## SiGe (Ge fraction 0.65625)/SiGe (Ge fraction 0.875) interface, (001) orientation, at the in-plane lattice constant of InAs₀.₆₈₇₅Sb₀.₃₁₂₅
ML-HSE06 with spin–orbit coupling results
remark: this method failed a lab check
ΔEv (Si₀.₃₄₃₇₅Ge₀.₆₅₆₂₅ relative to Si₀.₁₂₅Ge₀.₈₇₅): -0.10 eV

## ZnS0.3125Te0.6875/ZnS0.5Se0.25Te0.25 on Zn0.875Cd0.125Se(001)
ML-HSE06 with spin–orbit coupling results
remark: this method failed a lab check
ΔEv (ZnS₀.₃₁₂₅Te₀.₆₈₇₅ relative to ZnS₀.₅Se₀.₂₅Te₀.₂₅): 0.59 eV